Estimated by a model fitted to DFT

Crystal	Symmetry	Case	Theory	Remark	Result
bixbyite Y2O3	-	C on O's site next to Ti on Y's site	ML-predicted HSE06	-	binding energy associated with C_O(+6) + Ti_Y(+1) → C_O–Ti_Y(+7) -0.33 eV
polar orthorhombic HfO2	-	nearest-neighbour configuration of an empty Hf lattice site and substitutional Te on the O site	surrogate HSE06	-	binding energy (positive if they attract) (Te_O(0) + v_Hf(-2) → Te_O–v_Hf(-2)) 4.65 eV
cubic In2O3	-	interstitial chromium beside titanium in place of one indium atom	ML-predicted HSE06	-	binding energy for all-neutral constituents 0.29 eV
h-BN	P63/mmc	nearest-neighbor pair of an iron interstitial and a phosphorus atom occupying a nitrogen site	estimated HSE06	-	binding energy (Fermi level at the conduction band's bottom) 1.92 eV
wurtzite GaN	P63mc	Ti-on-Ga substitution with interstitial Be as its nearest neighbour	ML-predicted HSE06	shallow levels aren't counted	transition level above valence band (+2/+1) 2.88 eV
wurtzite ZnO	P63mc	extra, interstitial Zn atom beside B replacing a Zn atom	surrogate HSE06	shallow levels aren't counted	location of ε(+3/+1) above the valence band edge 2.01 eV
zinc-blende GaP	-	nearest-neighbor pair of Sr in place of one Ga atom and Sr in place of one Ga atom	ML-predicted HSE06	-	energy lowering upon pairing, Sr_Ga(-1) + Sr_Ga(-1) → Sr_Ga–Sr_Ga(-2) -0.28 eV
InGaZnO4	P2/m	nearest-neighbour configuration of Sr at a site normally held by Ga and one Co atom in an interstitial position, an ordered alloy	ML-predicted HSE06	shallow levels aren't counted	ε(+1/0) − E_V 2.38 eV
SiC	P63mc	Mn_i, q = +2, 4H	ML-estimated r2SCAN	-	energy barrier for diffusion (excluding formation) 2.8 eV
cubic diamond (C)	-	B on C's site next to Li on C's site	ML-estimated HSE06	-	complex binding energy for total charge -1 0.96 eV
Si2N2O	Cmc21	N substituting for O directly beside a vacant Si site	ML-predicted HSE06	shallow levels aren't counted	-2/-3 level relative to the VBM 3.65 eV
m-ZrO2	-	interstitial nitrogen beside substitutional aluminum on the zirconium sublattice	ML-estimated HSE06	shallow levels aren't counted	transition level above valence band (0/-2) 3.02 eV
ZnTe	F-43m	Y on the Zn site paired with a Zn vacancy in the -1 charge state, zinc-blende	ML-estimated r2SCAN	-	energy barrier for diffusion (excluding formation) 1.48 eV
ZB InP	-	one Cd atom in place of a host In atom and an interstitial Cr atom side by side	ML-estimated HSE06	-	charge-neutral pair binding energy 1.63 eV
TiO2	-	Cr_i carrying total charge +2, rutile	estimated r2SCAN	-	migration barrier 1.17 eV
rutile SnO2	P42/mnm	Mg atom occupying a Sn site next to N on the O site	ML-HSE06	-	binding energy (positive if they attract) (Mg_Sn(0) + N_O(+4) → Mg_Sn–N_O(+4)) 3.84 eV